Surrogate-model predictions

With estimated DFT-HSE06, we obtain for a fluorine–potassium defect pair (F_i–K_i) in zinc blende InP [#216] a binding energy (positive if they attract) (F_i(-1) + K_i(+1) → F_i–K_i(0)) of 0.58 eV. Calculations on a pair made of hydrogen in an interstitial position and vanadium in an interstitial position in diamond-cubic Ge with estimated DFT-HSE06 yield a binding energy (positive if they attract) (Fermi level at the valence band's top) of 0.83 eV. Calculations on F on N's site next to Hf on Ga's site in wurtzite GaN [P63mc] with estimated DFT-HSE06 yield a binding energy (positive if they attract) (Fermi level at the conduction band's bottom) of 0.52 eV. Calculations on a phosphorus–hydrogen defect pair (P_O–H_i) in baddeleyite-type HfO2 with ML-estimated DFT-HSE06 yield a binding energy (positive if they attract) (P_O(-1) + H_i(+1) → P_O–H_i(0)) of 1.1 eV.